Surrogate-model predictions

We ran ML-predicted HSE06 on the Sn_Al-Li_Al complex in alpha-Al2O3 (R-3c) (remark: shallow levels aren't counted) and found that its (−3/−1) transition level above the valence band is 6.71 eV.
When In on Hf's site next to Se on O's site in HfO2 (Pca21) is calculated with ML-estimated HSE06 (remark: shallow levels aren't counted), the (−1/+1) transition level above the valence band is 1.98 eV.
When the Mg_Al-As_N complex in AlN is calculated with surrogate HSE06 (remark: shallow levels aren't counted), the (0/+1) donor level above the valence band is 1.38 eV.
We ran estimated HSE06 on the V_Si-Sc_Si complex in quartz (SiO2) (P3_221) (remark: shallow levels aren't counted) and found that its acceptor ionization energy (−1/0) is 2.13 eV.
We ran surrogate HSE06 on the In_Mg-Ga_Mg complex in MgO (remark: shallow levels aren't counted) and found that its acceptor ionization energy (−1/0) is 6.39 eV.
When the Cu_i-V_O complex in ZnO is calculated with estimated HSE06 (remark: shallow levels aren't counted), the (+1/+3) transition level above the valence band is 0.97 eV.
We ran surrogate HSE06 on the Ga_Si-B_Si complex in β-Si3N4 (remark: shallow levels aren't counted) and found that its acceptor ionization energy (−1/0) is 0.88 eV.
When the N_i-Sc_Si complex in Si is calculated with estimated HSE06 (remark: shallow levels aren't counted), the (0/+1) donor level above the valence band is 0.14 eV.
When Sc on Hf's site next to interstitial O in HfZrO4 (Pc) (an ordered alloy) is calculated with ML-predicted HSE06 (remark: shallow levels aren't counted), the (−1/+1) transition level above the valence band is 1.23 eV.
When the V_Zr-V_Si complex in ZrSiO4 (I4_1/amd) is calculated with ML-HSE06 (remark: shallow levels aren't counted), the (−2/0) transition level above the valence band is 1.71 eV.
When the Ta_B-Se_N complex in BN (F-43m) is calculated with ML-predicted HSE06 (remark: shallow levels aren't counted), the acceptor ionization energy (−1/0) is 5.38 eV.
When Hf on Ga's site next to N on P's site in zinc-blende GaP (F-43m) is calculated with surrogate HSE06 (remark: shallow levels aren't counted), the acceptor ionization energy (−1/0) is 2.06 eV.
We ran estimated HSE06 on the H_i-Co_i complex in zinc-blende Si0.5Ge0.5 (chemically ordered alloy) (remark: shallow levels aren't counted) and found that its (0/+2) transition level above the valence band is 0.03 eV.
When Fe on Zr's site next to interstitial Cr in monoclinic ZrO2 (P21/c) is calculated with ML-HSE06 (remark: shallow levels aren't counted), the (+1/+2) double donor level above the valence band is 2.08 eV.
We ran ML-HSE06 on Hf on In's site next to P on In's site in bixbyite In2O3 (Ia-3) (remark: shallow levels aren't counted) and found that its (+1/+3) transition level above the valence band is 2.24 eV.
When the Si_Sn-B_Sn complex in tetragonal SnO is calculated with estimated HSE06 (remark: shallow levels aren't counted), the (0/+1) donor level above the valence band is 0.43 eV.
When the Zn_Ga-W_Ga complex in GaN is calculated with estimated HSE06 (remark: shallow levels aren't counted), the (0/+1) donor level above the valence band is 2.36 eV.
When the F_As-Be_Ga complex in GaAs is calculated with surrogate HSE06 (remark: shallow levels aren't counted), the (−1/+1) transition level above the valence band is 0.99 eV.
We ran estimated HSE06 on the Se_O-Mg_Y complex in cubic Y2O3 (Ia-3) (remark: shallow levels aren't counted) and found that its acceptor ionization energy (−1/0) is 1.89 eV.
We ran estimated HSE06 on Ga on Ge's site next to Mg on Ge's site in α-quartz GeO2 (P3121) (remark: shallow levels aren't counted) and found that its (−2/−1) double acceptor level above the valence band is 3.42 eV.
We ran ML-HSE06 on F on Si's site next to a vacancy of Si in 4H-SiC (P63mc) (remark: shallow levels aren't counted) and found that its (0/+1) donor level above the valence band is 1.14 eV.
When interstitial Cr next to interstitial F in ceria (CeO2) (Fm-3m) is calculated with ML-HSE06 (remark: shallow levels aren't counted), the (+3/+4) transition level above the valence band is 0.34 eV.
When Ta on La's site next to interstitial H in hexagonal La2O3 (P-3m1) is calculated with surrogate HSE06 (remark: shallow levels aren't counted), the acceptor ionization energy (−1/0) is 4.71 eV.
When the Te_Se-Lu_W complex in 2H-WSe2 is calculated with ML-predicted HSE06 (remark: shallow levels aren't counted), the (0/+1) donor level above the valence band is 0.15 eV.
We ran estimated HSE06 on the Cl_i-Na_Si complex in HfSiO4 (I4_1/amd) (remark: shallow levels aren't counted) and found that its (−3/−2) triple acceptor level above the valence band is 4.88 eV.